ScPd5Au2(112) (space group I4/mmm) by ML-DFT-r2SCAN -> electron work function 4.6 eV
Y5ZnSi2(213) (space group I4/mcm) by ML-DFT-r2SCAN -> electron work function 3.2 eV
Dy2V3Si2 (space group C2/m), (111) surface by ML-DFT-r2SCAN -> electron work function 3.4 eV
Sc5Bi4Te(312) (space group I4/m) by ML-DFT-r2SCAN -> electron work function 3.8 eV
Rh2FeAl(104) (space group P4/mmm) by ML-DFT-r2SCAN -> electron work function 4.8 eV
LaNiZrGa2(102) (space group P4/nmm) by ML-DFT-r2SCAN -> electron work function 3.6 eV
Y2Sc3Sn2(40-1) (space group C2/m) by ML-DFT-r2SCAN -> electron work function 3.4 eV
titanium monoxide (TiO) (space group P-62m), (10-11) facet by ML-DFT-r2SCAN -> electron work function 3.4 eV
YGa2(102) (space group P42/mmc) by ML-DFT-r2SCAN -> electron work function 4.0 eV
CaIr3Al7(11-20) (space group R-3c) by ML-DFT-r2SCAN -> electron work function 3.9 eV
Nb3SnB2(10-12) (space group P63/mmc) by ML-r²SCAN+rVV10 -> electron work function 3.8 eV
Lu4CoGe8(111) (space group Pmm2) by ML-DFT-r2SCAN -> electron work function 4.1 eV